Estimates, from a fitted model

# ML-estimated volume per atom [Å³]; ML-estimated incompressibility [GPa]
PrSbO3 | 15.99 79
CdSi2O2Cs8H4 | 30.9 14
Ba3Na2Ce2Te3Se4 | 33.3 35
NiAsTe | 18.66 90
Sr3Zr4Ge6Mo2O29 | 14.04 90
Na11Ta5O16 | 11.94 80
KLiMoAg2O5 | 15.32 47
Ti5GeO2 | 13.04 180
NdGdO3 [Pnma] | 14.93 140
KAlGe2C6O5 | 16.58 36
LiLa2In10 | 25.8 51
Rb2InAgCl6 | 28.2 29
KMgPSe3 | 27.0 23
Y4In5S13 | 22.9 63
Tl3Cu5Sb2Se14 | 24.8 37
NaFe7S12 | 17.85 58
Ti5Zn14O24 | 11.10 150
Bi4S9I8 | 32.0 19
Ca2FeH4As3O13 | 11.25 74
RbMnSi3 | 21.0 53
Nb3P | 16.25 210
Gd0.8Sc0.2MoHO5 | 12.80 75
LaReBi2 | 26.8 70
SiSb2 | 25.1 53